Estimates, from a fitted model

Columns: ML-estimated lattice constant a [Å]; ML-estimated bulk modulus [GPa]
Mg2.92Mn0.08Sb0.69Te0.01Bi1.3 (P-3m1, #164) = 4.715 40.9
Mg3Cl4O (P213) = 7.44 43.1
TiNb2Ge (Pm-3n) = 5.775 166
Ti4Ga2O (Fd-3m) = 10.51 164
Ba3HIrO6 (R-3c, #167) = 9.56 77
Ho4Cd17Bi intermetallic (R3m, #160) = 9.03 63
Zn2Sn intermetallic (Fm-3m, #225) = 6.39 57
Mn0.07Ni0.93Pt3 intermetallic (Pm-3m, #221) = 3.989 255